Surrogate-model predictions

Sr atom at an interstitial site with charge +2 in rhombohedral LiTaO3 was studied in estimated HSE06, where its rate-limiting migration barrier equals 1.92 eV.
Interstitial Cu atoms [0] in BN (space group F-43m) (zinc-blende) was studied in ML-r2SCAN, where its activation energy for migration equals 0.77 eV.
Within ML-estimated HSE06, a complex of a C_Cu substitution and a V_Cu vacancy in Cu2O (space group Pn-3m) is found to have a binding energy of the complex formed via C_Cu(+1) + v_Cu(0) → C_Cu–v_Cu(+1) of 0.83 eV.
Within ML-HSE06, substitutional Cl on the O sublattice next to a Zn interstitial in wurtzite ZnO (space group P63mc) (remark: shallow levels aren't counted) is found to have a +3/+1 thermodynamic level (from VBM) of 2.31 eV.
The Sc-on-Zr substitution next to a single K atom replacing Zr in monoclinic ZrO2 was studied in estimated HSE06, where its binding energy (positive if they attract) (K_Zr(+1) + Sc_Zr(-1) → K_Zr–Sc_Zr(0)) equals 0.84 eV.
Within surrogate r2SCAN, P atom at an interstitial site, q = -1 in TiO2 (space group I41/amd) (anatase) is found to have a migration barrier of 1.44 eV.
Within ML-HSE06, hafnium substituting for strontium paired with an extra, interstitial hydrogen atom in tetragonal SrTiO3 is found to have a binding energy of the complex formed via Hf_Sr(+2) + H_i(+1) → Hf_Sr–H_i(+3) of 0.17 eV.
Within surrogate HSE06, Y substituting for Ga immediately neighbouring a single Ga vacancy in zinc-blende GaAs (space group F-43m) is found to have a pair binding energy for a Fermi level at the conduction band's bottom of 0.32 eV.
Within estimated HSE06, the nearest-neighbour pair of a single Br atom replacing O and the Ca_Ga substitutional defect in β-Ga2O3 (space group C2/m) is found to have a neutral-state association energy of 3.87 eV.
Within ML-r2SCAN, the 0 state of Cd interstitial in Si (diamond-cubic) is found to have a migration barrier of 0.84 eV.
The Sn_Ge-Zn_Ge complex in germanium was studied in surrogate HSE06, where its binding energy (positive if they attract) (Fermi level at the valence band's top) equals 0.1 eV.
Interstitial N atoms carrying total charge -3 in BAs (space group F-43m) (zinc-blende) was studied in surrogate r2SCAN, where its activation energy for migration equals 1.93 eV.